Estimates for ideal, clean interfaces

crystal	method	remark	ideal work of separation [J m⁻²]
CaZn2P2 (10-11) covered by ScPt (110)	ML-estimated r2SCAN+rVV10	this method failed a lab check: work of separation	1.41
TiAl3 (101) covered by Th (110)	ML-estimated r2SCAN+rVV10	-	2.72
RbLuS2 (10-14) covered by CuGaTe2 (110)	ML-estimated r2SCAN+rVV10	-	0.46
Os (10-10) covered by NbGe2 (0001)	ML-estimated r2SCAN+rVV10	-	4.92